Estimates, from a fitted model

Columns: ML-estimated lattice constant c [Å]; ML-estimated thermal conductivity [W/(m K)]
PrTe₄Si (P6/mmm, No. 191): 7.25 0.84
KSi9Co2 (P6/mmm): 6.93 15.5
Zn₂SiSnAs₄ (I4̄, No. 82): 11.24 4.37
Rb₄Pb₂Au₇ (R3̄m, No. 166): 20.68 14.4
NdCu0.4In1.6 (P63/mmc): 7.09 11.7
Hg₀.₂₅Cs₀.₇₅Ba₂CuO₄.₀₇ (P4/mmm, No. 123): 12.01 1.16
Ca5Nd8Mn4O21 (I4/m): 7.37 2.39
KSmSi₂O₆ (I4₁/a, No. 88): 11.01 1.80
Ca₃V₆O₆N₈ (P3̄, No. 147): 6.33 4.39
ZnCoGe (P4/nmm, No. 129): 5.89 31.4
Sr₂.₉₄Eu₀.₀₆TiFeO₆.₇₆ (I4/mmm, No. 139): 21.35 2.18
YTlNi (P-62m): 3.723 10.0
SiRh₆P₄ (P6̄m2, No. 187): 3.731 9.4
ErTiNi₁₁ (I4/mmm, No. 139): 7.62 24.4
MnNbN (P4/nmm, No. 129): 6.85 21.4
RbAs₄F₁₃ (I4̄, No. 82): 8.03 0.87